Neural-network predictions for possibly hypothetical materials:

Calculations on the junction between InxAl1−xP (x = 0.0625) and Al0.25Ga0.75As0.9375P0.0625 on a (001) GaAs substrate with ML-HSE06+SOC yield a predicted band gap of the first layer of 1.92 eV.

Calculations on the junction between In0.1875Al0.0625Ga0.75As and Al0.5625Ga0.4375As0.6875P0.3125 on a (110) AlAs substrate with ML-HSE06+SOC yield a predicted band gap of the first layer of 1.14 eV.

With ML-HSE06+SOC, we obtain for the junction between Al0.9375Ga0.0625As0.375Sb0.625 and GaSb on a (001) InAs substrate a predicted band gap of the first layer of 1.35 eV.

Calculations on the junction between Al0.5Ga0.5As0.625Sb0.375 and InxGa1−xAs (x = 0.625) on a (110) InP substrate with ML-HSE06+SOC yield a predicted band gap of the first layer of 1.32 eV.

With ML-HSE06+SOC, we obtain for Al0.8125Ga0.1875As0.75Sb0.25/In0.0625Al0.625Ga0.3125As on GaAs0.5625Sb0.4375(110) a predicted band gap of the first layer of 1.61 eV.

Calculations on In0.125Ga0.875As0.0625P0.9375/Al0.9375Ga0.0625P on GaAs(001) with ML-HSE06+SOC yield a predicted band gap of the first layer of 1.77 eV.

Calculations on the junction between Al0.25Ga0.75As0.6875Sb0.3125 and AlAs1−xSbx (x = 0.3125) on a (110) InP substrate with ML-HSE06+SOC yield a predicted band gap of the first layer of 0.88 eV.

Calculations on InAs/Hg0.3125Mg0.6875Se on AlP0.25Sb0.75(110) with ML-HSE06+SOC yield a predicted band gap of the first layer of 0.314 eV.

Calculations on the junction between CdSe1−xTex (x = 0.4375) and MgSe1−xTex (x = 0.875) on a (110) CdTe substrate with ML-HSE06+SOC yield a predicted band gap of the first layer of 0.89 eV.

With ML-HSE06+SOC, we obtain for the junction between Zn0.1875Mg0.8125S0.1875Se0.8125 and In0.8125Al0.0625Ga0.125As on a (001) InAs substrate a predicted band gap of the first layer of 2.84 eV.

Calculations on the junction between InxAl1−xAs (x = 0.875) and InAs1−xPx (x = 0.8125) on a (110) InAs substrate with ML-HSE06+SOC yield a predicted band gap of the first layer of 0.489 eV.

With ML-HSE06+SOC, we obtain for the junction between AlxGa1−xP (x = 0.25) and GaP1−xSbx (x = 0.1875) on a (001) GaAs substrate a predicted band gap of the first layer of 1.70 eV.